Within ML-r2SCAN, Ir3NiTi3 (space group I4/mmm, tetragonal) is found to have an imaginary part of the interband dielectric function at 1.5 eV of 28.